Values estimated by a neural network for known or invented materials (not first-principles results):

ML-r2SCAN+rVV10 run on La3GeCl3 [No. 214] finished: estimated bandgap energy = 0.00 eV
ML-HSE06 run on Hg2P3Cl [No. 15], (11-1) slab, from the bulk band edges finished: IP = 6.05 eV
ML-r²SCAN run on La6Au2CN [P21/c] finished: ωp = 2.00 eV
ML-r2SCAN+rVV10 run on Al–C–N glass (35 at.% Al, 51 at.% C and 14 at.% N, density 2.371 g/cm³) (remark: a learned potential made the glass) finished: formation energy E_f = -0.12 eV per atom
ML-r2SCAN+rVV10 run on Nb2AgSe4 (2L) (remark: this method failed a lab check) finished: separation work = 0.413 J/m^2
ML-r2SCAN+rVV10 with HSE06 band edges run on MgAl2O4(001) (spinel structure)–CuZn(110) interface finished: φBn = 3.49 eV
ML-HSE06+D3 run on YGaTe3 [Cmc21], neutral Te vacancy, Te-rich finished: E_f = 2.28 eV
ML-r²SCAN run on Hg2HfCe [No. 63], (110) slab finished: NH3 adsorption energy using the regularized-restored SCAN (r²SCAN) functional = -0.95 eV
an ML model of a dielectric-dependent hybrid with spin–orbit coupling run on KxAg1−xTaO3 (x = 0.5)/BiGaxSc1−xO3 (x = 0.25), pseudomorphic on GdScO3(001) (remark: this method failed a lab check) finished: valence band lineup (K0.5Ag0.5TaO3 measured from BiGa0.25Sc0.75O3) = -0.67 eV
ML-r2SCAN+rVV10 run on GeH5C2N13O2 [No. 87] (remark: without LO-TO splitting) finished: highest Γ-point phonon frequency = 3716 cm^-1
ML-r2SCAN+U and HSE06 run on Cr2ZnBaO8 [No. 148] finished: electronic contribution to the dielectric constant = 3.78
ML-r²SCAN run on Si–As–Se glass (44 at.% Si, 19 at.% As and 37 at.% Se) (remark: a learned potential made the glass) finished: low-frequency dielectric constant = 9.0